Estimates for ideal, clean interfaces

Task: estimate the ML-estimated r²SCAN+rVV10 result for zirconium (0001) [P63/mmc]/TmIn3 (110) [Pm-3m].
Answer: work of separation 2.68 J/m2

Task: estimate the ML-estimated r²SCAN+rVV10 result for lead zirconate (001) [Pbam]/strontium zirconate (100) [Pm-3m].
Answer: work of separation 2.85 J/m2